Estimated by a model fitted to DFT

cassiterite (SnO2), (Nb_Sn + N_i) complex by estimated HSE06 hybrid DFT → E_bind (Nb_Sn⁺¹ + N_i⁺² -> (Nb_Sn-N_i)⁺³, isolated defects minus complex) -0.49 eV
monoclinic HfO2, (La_Hf + K_i) complex by estimated HSE06 hybrid DFT → E_bind (La_Hf⁺¹ + K_i⁺¹ -> (La_Hf-K_i)⁺², isolated defects minus complex) 0.11 eV
hafnon (HfSiO4), (Ge_Hf + Na_i) complex by ML-estimated HSE06 hybrid DFT (remark: shallow levels aren't counted) → trap level E_t − E_v (+1/-1) 4.34 eV
zinc-blende BN, diffusion of nitrogen-site selenium via nitrogen vacancies, q=+2 by ML-predicted HSE06 hybrid DFT → migration barrier 7.13 eV
rutile GeO2, diffusion of germanium-site tungsten via germanium vacancies, q=-2 by estimated r2SCAN meta-GGA → migration barrier 3.47 eV
CdTe, Pd_i migration, q=+2 by estimated r2SCAN meta-GGA → migration barrier 0.57 eV
HfZrO4 [Pc], (S_O + Y_Zr) complex, an ordered alloy by ML-estimated HSE06 hybrid DFT (remark: shallow levels aren't counted) → trap level E_t − E_v (+3/+1) 1.7 eV
2H-WSe2 [P6_3/mmc], (Ge_W + Mo_W) complex by ML-predicted HSE06 hybrid DFT → E_bind (Ge_W⁻² + Mo_W⁰ -> (Ge_W-Mo_W)⁻², isolated defects minus complex) -0.21 eV
monoclinic Ga2O3, (I_O + P_O) complex by surrogate HSE06 hybrid DFT → E_bind (I_O⁺¹ + P_O⁺³ -> (I_O-P_O)⁺⁴, isolated defects minus complex) -0.34 eV
Si, (Ti_Si + C_i) complex by ML-estimated HSE06 hybrid DFT → E_bind (Ti_Si⁰ + C_i⁰ -> (Ti_Si-C_i)⁰, isolated defects minus complex) 0.71 eV
GaN, (La_Ga + V_N) complex by surrogate HSE06 hybrid DFT (remark: shallow levels aren't counted) → trap depth E_c − E_t (0/-1) 0.09 eV
AlN, (La_Al + Y_Al) complex by ML-HSE06 hybrid DFT → E_bind (La_Al⁺¹ + Y_Al⁰ -> (La_Al-Y_Al)⁺¹, isolated defects minus complex) 0.04 eV
InP, (Si_P + C_i) complex by ML-estimated HSE06 hybrid DFT (remark: shallow levels aren't counted) → trap level E_t − E_v (+1/-1) 1.08 eV
3C-SiC [F-43m], Mg on C's site next to interstitial Cl by ML-predicted HSE06 hybrid DFT → E_bind (Mg_C⁺¹ + Cl_i⁺¹ -> (Mg_C-Cl_i)⁺², isolated defects minus complex) 1.32 eV
α-quartz SiO2, (As_Si + Li_Si) complex by surrogate HSE06 hybrid DFT (remark: shallow levels aren't counted) → trap level E_t − E_v (-2/-4) 6.85 eV
GaSb, diffusion of gallium-site yttrium via gallium vacancies, q=-1 by ML-estimated r2SCAN meta-GGA → migration barrier 2.03 eV